At the ML-HSE06 level, Ge4H6N2O7SSr (#14) shows an estimated band gap of 4.70 eV.

According to ML-r²SCAN+rVV10, phosphoryl bromide (POBr3) (#62) has an effective mass of a hole (m*h) of 3.5 m0.

At the ML-r²SCAN+rVV10 level, Cu3ScSe3 (R-3) shows a bulk modulus B0 of 76 GPa.

According to ML-HSE06, layered perovskite Ti3Ag2La2O10 has an ε∞ of 5.01.

According to ML-HSE06 + spin-orbit coupling, a ZnSSe (Se fraction 0.9375)/InGaP (In fraction 0.625) heterostructure on ZnSe(001) (remark: this method failed a lab check) has a conduction band discontinuity ΔEc (positive if higher in In0.625Ga0.375P) of -0.13 eV.

According to ML-r2SCAN, Hg2CdZr5 (#13) has an orientation-averaged linear expansion coefficient α(300 K) of 9.7 ppm/°C.

At the ML-HSE06 level, MnTl2CsI5 (#140) shows an estimated band gap of 3.27 eV.

According to ML-r²SCAN+rVV10 with HSE06 band edges, monolayer GeSe on Pt(111) (remark: this method failed a lab check) has an n-type Schottky barrier height of 1.04 eV.

At the ML-r2SCAN level, a-Bi2O3-Y2O3-Ta2O5-SiO2 (molar ratio 42.3:24.3:13.5:19.8) (remark: a learned potential made the glass) shows a static relative permittivity of 21.3.

According to ML-r2SCAN, CaMgO2 (P4/mmm) has an electron effective mass m* of 0.42 m0.

According to ML-r²SCAN+rVV10, a-B2O3-SiO2-MgO (molar ratio 32.5:47.7:19.9) (remark: a learned potential made the glass) has an E of 48.3 GPa.

According to ML-r2SCAN, Au2Y2TbAs4 (#12) has a shear modulus μ of 35.3 GPa.

At the ML-r²SCAN with HSE06 band edges level, O vacancy in SrAl2Bi2O7 (P21) (remark: further charges may be stable) shows an E(0/+) - E_VBM of 2.50 eV.

At the ML-r²SCAN+rVV10 with HSE06 band edges level, Pb vacancy in Pt2PbS6 (P21/m) (in the growth that favours it most) (remark: further charges may be stable) shows a defect formation enthalpy with the Fermi energy at midgap of 1.10 eV.

According to ML-r²SCAN+rVV10, an orthorhombic Hf3AlN(001)/tetragonal Cu2WS4(001) junction (remark: this method failed a lab check) has a work of separation W_sep of 1.82 J/m².

At the ML-r²SCAN with hybrid band edges level, amorphous Nb0.6In0.4O2.1 on 4H-SiC (remark: a learned potential made the glass; this method failed a lab check) shows an electron injection barrier of -0.46 eV.

At the ML-r²SCAN+rVV10 level, a hexagonal AlN(11-20)/cubic HfO2(110) junction (remark: this method failed a lab check) shows a work of separation W_sep of 2.10 J/m².

According to ML-r²SCAN+rVV10, a neutral selenium monovacancy in AlInZnSe4 (#82) (μ_Se at the Se-rich limit) has an energy of formation of 2.70 eV.

According to ML-r2SCAN, an AlSnMn2Nb4(100) slab (#115) has a surface energy σ of 2.01 J/m².

At the ML-r2SCAN level, a neutral antimony monovacancy in CdAlSbP4Se6 (#14) (μ_Sb at the Sb-rich limit) shows an energy of formation of 1.97 eV.

According to ML-r²SCAN+rVV10 with HSE06 band edges, rhombohedral AlF3(10-11) on top of tetragonal AgTcO4(001) has a valence band discontinuity ΔEv (positive if higher in AlF3) of -3.34 eV.

According to ML-r2SCAN, ordered Ga1.5Al0.5Te3 (#36) (300 K) has a κ_lat without phonon-isotope scattering of 2.23 W m-1 K-1.

At the ML-r²SCAN+rVV10 level, C2H9BCsZn (#14) shows an electron effective mass m* of 1.12 m0.

At the ML-LAK level, HgAlY2P7 (#1) shows an estimated band gap of 0.76 eV.

At the ML-r2SCAN level, SrAs2P (#12) shows a ΔEf of -0.72 eV per atom.

According to ML-r²SCAN+rVV10, R3c Ag3AsS3(11-20) on Fm-3m Cu(100), fit 4 (remark: this method failed a lab check) has a work of separation W_sep of 1.61 J/m².

At the ML-r²SCAN with HSE06 band edges level, calcium-site lanthanum in Ca4P6O19 (#2) (in the growth limit that most favours this defect) (remark: further charges may be stable) shows a defect formation enthalpy with the Fermi energy at midgap of 0.51 eV.

According to ML-r²SCAN+U, Cs5PuO6 (C2/m) has an effective mass of a hole (m*h) of 3.5 m0.

According to ML-r²SCAN+rVV10 with HSE06 band edges, tetragonal Nb5Se4(100) deposited on cubic FeSi(100) (remark: this method failed a lab check) has an n-type Schottky barrier height of 0.78 eV.

At the ML-r²SCAN+U level, AgNdO3 (#62) shows an effective mass of a hole (m*h) of 2.65 m0.

At the ML-r²SCAN+rVV10 level, the (001) surface of As3SnSe6 (Cmc21) shows a surface energy σ of 0.20 J/m².

According to ML-RPBE, the (100) surface of Ba2GaSb (Pnma) has an E_ads(H) from RPBE of -0.23 eV.